Machine-learning estimates, not calculations

With surrogate r²SCAN+rVV10, we obtain for Pa-3 RuSe2(100) on F-43m CdS(100) a work of separation of 0.97 J/m².
Calculations on a KBiS2(10-14)/NaCl(110) junction with surrogate r²SCAN+rVV10 yield a work of separation of 0.37 J/m².